Machine-learning estimates, not calculations

| Compound | Theory | Interface separation energy [J m⁻²] |
|---|---|---|
| orthorhombic Rb2P3 (111) on tetragonal BaZrN2 (001) | ML-r²SCAN+rVV10 | 0.49 |
| rhombohedral LiPb (10-11) on orthorhombic Cr3C (001) | ML-r²SCAN+rVV10 | 2.62 |